Formula  Symmetry  Theory  CBM effective mass [m_0]
FeLa₂Te₄  P2₁  ML-r²SCAN+rVV10  3
CdKO₂Rb  I4mm  ML-r²SCAN  0.6
MgNaO₆WY  P2₁  ML-r²SCAN  5
La₂NiO₆Zr  P2₁/c  ML-r²SCAN+U  8
O₁₅Pb₄SeSi₃Zn₂  P2₁  ML-r²SCAN  1.1
C₂H₃Cl₃  Pnma  ML-r²SCAN+rVV10  2.1
GeIrTe  P21/c  ML-r²SCAN  0.8
Cs₂O₁₂P₄Ra  I4̄  ML-r²SCAN  0.5
PtAu2MoO6  P2/c  ML-r²SCAN  1.4
AgCsS₄Zn  P2₁/m  ML-r²SCAN+rVV10  0.6
SrHfGeS5  C2/c  ML-r²SCAN  0.6
C₂₄H₂₀Cl₂O₂  P1̄  ML-r²SCAN+rVV10  5
MnInBr2Cl  P21/m  ML-r²SCAN+U+rVV10  1.1
Cl₄CsKMn  P2₁/m  ML-r²SCAN+U+rVV10  0.5
Br₈H₂NbRb  P1̄  ML-r²SCAN+rVV10  3
O₇PdPr₄  C2/m  ML-r²SCAN+rVV10  0.6